Machine-learning estimates, not calculations

## Si2N2O (Cmc21), interstitial C atom adjacent to Ge occupying one Si site
ML-HSE06 results
pair binding energy at total charge +1: 0.21 eV

## hexagonal La2O3, Sn_La-Zr_La complex
ML-HSE06 results
remark: shallow levels aren't counted
transition level above valence band (-2/-4): 4.93 eV

## β-Ga2O3, first-neighbour pair formed by a single Cr interstitial and an extra H atom between lattice sites
ML-estimated HSE06 results
energy gain upon Cr_i(+1) + H_i(+1) → Cr_i–H_i(+2): -0.23 eV

## α-SnO (P4/nmm), Be_Sn-K_Sn pair
ML-HSE06 results
remark: shallow levels aren't counted
transition level below conduction band (0/-1): 0.44 eV

## wurtzite GaN (P63mc), C occupying one Ga site in the first coordination shell of the Re-on-Ga substitution
ML-estimated HSE06 results
remark: shallow levels aren't counted
thermodynamic charge transition level (+4/+3) from the valence band: 0.37 eV

## zinc-blende SiGe (F-43m), Sc-on-Si substitution adjacent to one Fe atom in an interstitial position, an ordered alloy
surrogate HSE06 results
pair binding energy (Sc_Si(-1) + Fe_i(+1) → Sc_Si–Fe_i(0)): 0.57 eV

## 4H-SiC, vacancy-mediated Cu_Si (V_Si partner), q = -2
ML-r2SCAN results
migration enthalpy: 3.23 eV

## tetragonal SrTiO3, complex of the P-on-O substitution and Hf substituting for Ti at nearest-neighbour separation
ML-HSE06 results
energy gain upon Hf_Ti(0) + P_O(+7) → Hf_Ti–P_O(+7): 0.12 eV

## crystalline InGaZnO4, with Ga and Zn ordered in rows, complex of arsenic replacing an oxygen atom and interstitial fluorine
ML-estimated HSE06 results
binding energy at E_F = the valence band's top: 1.55 eV

## CuAu-I ordered InGaAs2, Cd_In-Ta_Ga pair, an ordered alloy
surrogate HSE06 results
charge-neutral pair binding energy: 0.94 eV

## silicon, Ga_Si-Y_Si pair
surrogate HSE06 results
binding energy (positive if they attract) (Ga_Si(-1) + Y_Si(+1) → Ga_Si–Y_Si(0)): 1.16 eV

## C (Fd-3m), vacancy of C next to interstitial vanadium (V, which isn't a vacancy)
estimated DFT-HSE06 results
remark: shallow levels aren't counted
transition level above valence band (+1/0): 2.01 eV

## α-Al2O3 (R-3c), substitutional Te on the O site next to substitutional Si on the O site
ML-predicted HSE06 results
remark: shallow levels aren't counted
ε(+8/+6) − E_V: 0.27 eV

## zinc-blende ZnSe, single Mn interstitial next to a single Si atom replacing Zn
ML-predicted HSE06 results
binding energy with pair and constituents neutral: 0.98 eV

## TiO2, Pd_i, q = +4, rutile
ML-r2SCAN results
migration energy: 1.36 eV

## monoclinic HfO2, Ni on Hf's site next to a vacancy of Hf
ML-HSE06 results
binding energy (attraction positive) for Ni_Hf(-1) + v_Hf(0) → Ni_Hf–v_Hf(-1): 0.96 eV

## hafnon (HfSiO4), Mn at an interstitial site and the Si-on-Hf substitution side by side
ML-estimated HSE06 results
remark: shallow levels aren't counted
+3/+2 charge-state transition energy above the VBM: 1.74 eV

## alpha-quartz SiO2, interstitial O next to Cr at an interstitial site
ML-HSE06 results
remark: shallow levels aren't counted
thermodynamic 0/-1 level above the valence band: 4.66 eV

## rutile SnO2, first-neighbour pair formed by Be occupying one Sn site and one La atom in place of a host Sn atom
estimated HSE06 results
binding energy (attraction positive) for Be_Sn(0) + La_Sn(0) → Be_Sn–La_Sn(0): 1.94 eV

## β-Si3N4, B_Si-Br_N pair
ML-estimated HSE06 results
stabilization energy of the pair in B_Si(-1) + Br_N(+2) → B_Si–Br_N(+1): 2.67 eV

## monoclinic ZrO2 (P21/c), Be on Zr's site next to interstitial O
ML-estimated HSE06 results
binding energy, neutral complex from neutral partners: 1.8 eV

## bulk 2H-WS2, P at a site normally held by S directly beside Mo substituting for W
estimated HSE06 results
binding energy of the neutral pair: -0.01 eV

## quartz-type GeO2, 1NN complex of Cd at a site normally held by Ge with one Cl atom in place of a host O atom
surrogate HSE06 results
binding energy of the +2 complex: 0.86 eV

## TaN (P-6m2), vacancy-mediated Cr_N (V_N partner), WC-type
ML-estimated r2SCAN results
migration barrier: 4.77 eV